Estimated by a model fitted to DFT

cubic carbon(111)/calcium pyrovanadate (001) was studied in ML-estimated r2SCAN+rVV10, where its W<sub>sep</sub> equals 1.79 J m⁻².
Within ML-estimated r2SCAN+rVV10, distrontium silicide (010)/magnesium stannide (111) is found to have a W<sub>sep</sub> of 1.17 J m⁻².
Within ML-estimated r2SCAN+rVV10, thorium dioxide (110)/Ba<sub>2</sub>NF(10-14) is found to have a W<sub>sep</sub> of 1.33 J m⁻².
Within ML-estimated r2SCAN+rVV10, P-3m1 Zr5Te6(11-20) on P-3m1 SrZn2P2(0001) (remark: this method failed a lab check: work of separation) is found to have a W<sub>sep</sub> of 1.27 J m⁻².
Within ML-estimated r2SCAN+rVV10, copper tantalum sulfide (100)/strontium tungstate (001) is found to have a W<sub>sep</sub> of 0.81 J m⁻².
hexagonal niobium nitride (10-11)/fcc cobalt(110) was studied in ML-estimated r2SCAN+rVV10, where its W<sub>sep</sub> equals 3.76 J m⁻².
dimolybdenum nitride (001)/yttrium fluoride (010) was studied in ML-estimated r2SCAN+rVV10 (remark: this method failed a lab check: work of separation), where its W<sub>sep</sub> equals 0.79 J m⁻².
Within ML-estimated r2SCAN+rVV10, Co<sub>2</sub>MnSn(110)/platinum digermanide (101) is found to have a W<sub>sep</sub> of 2.81 J m⁻².
F-43m TiNiSn(110) on R-3m RbLaS2(10-14) was studied in ML-estimated r2SCAN+rVV10, where its W<sub>sep</sub> equals 1.1 J m⁻².
scandium diboride (10-11)/tantalum trisulfide (10-1) was studied in ML-estimated r2SCAN+rVV10, where its W<sub>sep</sub> equals 1.19 J m⁻².
dinickel germanide (001)/ScAlN<sub>2</sub>(100) [wurtzite (11-20)] was studied in ML-estimated r2SCAN+rVV10 (remark: this method failed a lab check: work of separation), where its W<sub>sep</sub> equals 2.16 J m⁻².
Within ML-estimated r2SCAN+rVV10, copper indium sulfide (101)/potassium zinc fluoride (110) is found to have a W<sub>sep</sub> of 0.86 J m⁻².
Within ML-estimated r2SCAN+rVV10, ruthenium disulfide (100)/strontium oxide (100) is found to have a W<sub>sep</sub> of 0.62 J m⁻².
P4/mmm NbIr(101) on Fm-3m LiH(100) was studied in ML-estimated r2SCAN+rVV10 (remark: this method failed a lab check: work of separation), where its W<sub>sep</sub> equals 1.48 J m⁻².
I4/mmm WSi2(110) on Pnma NaMgF3(010) was studied in ML-estimated r2SCAN+rVV10 (remark: this method failed a lab check: work of separation), where its W<sub>sep</sub> equals 0.67 J m⁻².
Co<sub>2</sub>MnSn(111)/wurtzite copper(I) iodide (0001)B was studied in ML-estimated r2SCAN+rVV10 (remark: this method failed a lab check: work of separation), where its W<sub>sep</sub> equals 1.62 J m⁻².
Fm-3m Li2Te(110) on P-3m1 HfSe2(0001) was studied in ML-estimated r2SCAN+rVV10, where its W<sub>sep</sub> equals 0.26 J m⁻².
Within ML-estimated r2SCAN+rVV10, Fm-3m LaMg3(110) on P4/mmm TiAlN2(001) [rock salt (100)] is found to have a W<sub>sep</sub> of 1.73 J m⁻².
Within ML-estimated r2SCAN+rVV10, tetragonal yttrium disilicide (101)/calcium carbonate (10-14) (remark: this method failed a lab check: work of separation) is found to have a W<sub>sep</sub> of 0.82 J m⁻².
gallium(111)/GST(0001) was studied in ML-estimated r2SCAN+rVV10 (remark: this method failed a lab check: work of separation), where its W<sub>sep</sub> equals 0.58 J m⁻².
HoRh(110)/niobium disilicide (0001) was studied in ML-estimated r2SCAN+rVV10, where its W<sub>sep</sub> equals 3.35 J m⁻².
Within ML-estimated r2SCAN+rVV10, zirconium dodecaboride (110)/thorium monotelluride (110) is found to have a W<sub>sep</sub> of 3.41 J m⁻².
Within ML-estimated r2SCAN+rVV10, Pm-3m TmMg(100) on P-3m1 MgCl2(0001) (remark: this method failed a lab check: work of separation) is found to have a W<sub>sep</sub> of 0.35 J m⁻².
neodymium monosulfide (100)/potassium magnesium fluoride (110) was studied in ML-estimated r2SCAN+rVV10 (remark: this method failed a lab check: work of separation), where its W<sub>sep</sub> equals 0.85 J m⁻².
titanium silicon carbide (0001)/yttrium diboride (10-11) was studied in ML-estimated r2SCAN+rVV10, where its W<sub>sep</sub> equals 3.16 J m⁻².
Within ML-estimated r2SCAN+rVV10, Ca<sub>3</sub>SiO(100)/sodium iodide (100) is found to have a W<sub>sep</sub> of 0.42 J m⁻².
Within ML-estimated r2SCAN+rVV10, CoPt(001)/niobium ditelluride (10-1) is found to have a W<sub>sep</sub> of 1.77 J m⁻².
Within ML-estimated r2SCAN+rVV10, lanthanum dihydride (111)/silicon(111) (remark: this method failed a lab check: work of separation) is found to have a W<sub>sep</sub> of 2.84 J m⁻².
Within ML-estimated r2SCAN+rVV10, R-3m BaTiF6(01-12) on I-42d SiO2(001) is found to have a W<sub>sep</sub> of 1.82 J m⁻².
LaRh(001)/gallium(100) was studied in ML-estimated r2SCAN+rVV10, where its W<sub>sep</sub> equals 2.31 J m⁻².
Pt<sub>3</sub>Ge<sub>2</sub>(100)/YMg(110) was studied in ML-estimated r2SCAN+rVV10, where its W<sub>sep</sub> equals 3.59 J m⁻².
Within ML-estimated r2SCAN+rVV10, barium bromide (101)/magnesium metavanadate (10-1) is found to have a W<sub>sep</sub> of 0.37 J m⁻².